Machine-learning estimates, not calculations

ThN(111) grown on KLaTe2(01-12) by ML-r2SCAN+rVV10 (remark: this method failed a lab check: work of separation) → work of separation 1.08 J/m²
LiCoO2(10-14) grown on orthorhombic SrZrO3(001) by ML-r2SCAN+rVV10 → work of separation 1.17 J/m²
P213 RuSi(110) on Im-3 IrSb3(110) by ML-r2SCAN+rVV10 → work of separation 2.34 J/m²
Tl(0001)/rutile-structured GeO2(100) by ML-r2SCAN+rVV10 (remark: this method failed a lab check: a work of adhesion's change between two substrates) → work of separation 0.58 J/m²
CoSn(10-10) grown on Ta2C(0001) by ML-r2SCAN+rVV10 → work of separation 4.53 J/m²
ZrN(100) grown on Sc2C(10-10) by ML-r2SCAN+rVV10 → work of separation 2.79 J/m²
Ag(111)/CaTiO3(001) by ML-r2SCAN+rVV10 (remark: this method failed a lab check: a work of adhesion's change between two substrates) → work of separation 0.69 J/m²
Pmmn TaNi3(010) on Cmcm Pd3S(001) by ML-r2SCAN+rVV10 → work of separation 4.43 J/m²
NbO(100) grown on cubic TaN(100) by ML-r2SCAN+rVV10 → work of separation 4.69 J/m²
Pbam Y4C5(110) on P-3m1 AgScSe2(10-10) by ML-r2SCAN+rVV10 (remark: this method failed a lab check: work of separation) → work of separation 1.45 J/m²
Cmcm NiB(010) on P63/mmc Ti(10-11) by ML-r2SCAN+rVV10 → work of separation 4.29 J/m²
P63/mmc Cr2AlC(0001) on C2/m Al2O3(100) by ML-r2SCAN+rVV10 (remark: this method failed a lab check: work of separation) → work of separation 0.95 J/m²